ML estimates for known or invented materials:

The V_N× defect in ScZr2N3 (#58) (under nitrogen-rich conditions) was studied in ML-r²SCAN, where its defect formation energy equals 3.9 eV.